Machine-learning estimates, not calculations

With estimated r2SCAN+rVV10, we obtain for a P6/mmm YSi₂(10-11)/Cmcm SrSn(111) junction a work of separation W_sep of 1.13 J m⁻².